This document contains no calculations or measurements, only machine-learned estimates of what each named method would give. Some random noise has been added.

According to ML-estimated r2SCAN, the work of separation (relaxed separated slabs minus the joined interface, per unit area, with the impurity on its preferred side) for the Nb(110)/YF$_{3}$(010) (β-YF3 type) interface after the addition of S at an areal density of 3.6 nm^-2 (remark: not checked against measurements) equals 0.4 J/m^2.
We report the ML-estimated r2SCAN+rVV10 relaxed work of separation (cost per unit area of detaching the film, with the impurity on the more favourable face) for the Sb(0001)/NiSi(011) (MnP type) interface with N at an areal density of 4.0 nm^-2 (remark: this method has passed no lab check, and failed one on pairs that react) as 1.1 J/m^2.
We report the ML-estimated r2SCAN relaxed work of separation (impurity left on the energetically preferred surface) for MgO(110) (rock salt type) coated with Rh(111), with 4.8 Si atoms per square nanometre at the boundary (remark: not checked against measurements) as about 2.3 J/m^2.
The work of separation (relaxed, with the impurity staying on whichever surface gives the lower energy) that ML-estimated r2SCAN+rVV10 assigns to an overlayer of Pt(001) on In$_{2}$O$_{3}$(0001) (corundum structure) with 5.7e14 atoms/cm² of F at the buried interface (remark: this method failed a lab check: a work of adhesion's change between two substrates) is 1.0 J/m^2.
The ML-estimated r2SCAN+rVV10 value of the interfacial work of separation (both surfaces relaxed, impurity retained by the one that binds it more strongly) for Pt(111) on ZrO$_{2}$(001) (baddeleyite structure) with 8.4e14 atoms/cm² of N between them (remark: this method failed a lab check: a work of adhesion's change between two substrates) is about 0.62 J/m^2.
Our ML-estimated r2SCAN+rVV10 estimate of the relaxed work of separation for Nb(110)/HfSi(210) (FeB type) with 9.4 atoms/nm² of H between film and substrate (remark: this method has passed no lab check, and failed one on pairs that react) is about 3.07 J/m^2.
Modelling a layer of Pb(001) on a substrate of TaSi$_{2}$(11$\bar{2}$1) (C40 type) with a sheet density of 8.7e14 F atoms per cm² sandwiched between them (remark: this method has passed no lab check, and failed one on pairs that react) with ML-estimated r2SCAN+rVV10, one finds that the work of separation (relaxed, with the impurity staying on whichever surface gives the lower energy) is 0.7 J/m^2.
Q: What is the ML-estimated r2SCAN work of separation for a layer of Ta(110) on a substrate of In$_{2}$O$_{3}$(110) (bixbyite structure) with N at a dose of 4.1e14 cm^-2 sandwiched between them (remark: not checked against measurements)? A: 2.2 J/m^2.
